Learned estimates of DFT results for real and hypothetical materials

When SnTi2Te7O27 (space group Pmmn) is calculated with ML-r²SCAN, quasi-harmonic to first order, the average linear CTE at room temperature (r2SCAN) is 4 ppm/K. We ran ML-HSE06 hybrid DFT on Sr2H4F13As (space group P4_122) and found that its predicted bandgap energy is 8.1 eV. When an YScO3/SrSnO3 heterostructure, pseudomorphic on PrScO3(001) is calculated with an ML model of a dielectric-dependent hybrid+SOC (remark: this method failed a lab check), the band offset VBM(YScO3) − VBM(SrSnO3) is 0.8 eV. When NbIn on top of amorphous Al2O3 is calculated with ML-r2SCAN meta-GGA (remark: a learned potential made the glass; this method failed a lab check), the effective gate work function φm,eff is 4.2 eV. We ran ML-r²SCAN with HSE06's shift on (TeO2)0.876(Al2O3)0.101(Y2O3)0.022 glass (remark: a learned potential made the glass; this method failed a lab check) and found that its predicted Tauc-plot optical bandgap is 3.7 eV. We ran ML-r²SCAN+rVV10 on a stack of two CuC6N6H4O2 monolayers (remark: this method failed a lab check) and found that its work of separation W_sep is 0.26 J m⁻². When SnGeTeS (space group R3m) is calculated with ML-HSE06+D3, the predicted bandgap energy is 0.5 eV. We ran an ML model of a dielectric-dependent hybrid+SOC on a PbZrO3/Sr0.5Pb0.5HfO3 heterostructure, pseudomorphic on PrScO3(001) (remark: this method failed a lab check) and found that its band offset CBM(Sr0.5Pb0.5HfO3) − CBM(PbZrO3) is 0.7 eV. When Fe2Zn2Mg2Sr (space group R-3m) is calculated with ML-r2SCAN meta-GGA, the G is 29 GPa. When a Si/Si0.375Ge0.5Sn0.125 heterostructure, pseudomorphic on Si0.75Ge0.25(001) is calculated with ML-HSE06+SOC (remark: this method failed a lab check), the band offset VBM(Si) − VBM(Si0.375Ge0.5Sn0.125) is -0.8 eV. We ran ML-r²SCAN+rVV10 with HSE06 band edges on P-421m AgYTe2(001) on F-43m NbFeSb(110) and found that its band offset VBM(AgYTe2) − VBM(NbFeSb) is -0.2 eV. When the (10-2) facet of Sc2CoS4O16 (space group P2_1/c) (from the bulk band edges) is calculated with ML-HSE06 hybrid DFT, the IP is 9.2 eV. We ran ML-r2SCAN meta-GGA on Pd2Ga6Zr4O21 (space group P-1) and found that its r2SCAN-calculated ε_inf is 5.3. When an O vacancy in NbTlO4 (space group P2/c) is calculated with ML-DD-RSH-CAM (remark: further charges may be stable), the charge-state transition level (0/-1) referenced to the VBM is 3.6 eV. We ran ML-r²SCAN+rVV10 with HSE06 band edges on tetragonal YSi2 (001) deposited on Ruddlesden-Popper Ba2ZrS4 (001) (remark: this method failed a lab check) and found that its Schottky barrier height for electrons is -0.5 eV. When Ga16Ge23Te39S22 glass (at.%) is calculated with ML-HSE06 hybrid DFT (remark: a learned potential made the glass), the predicted energy gap excluding band tails is 1.6 eV.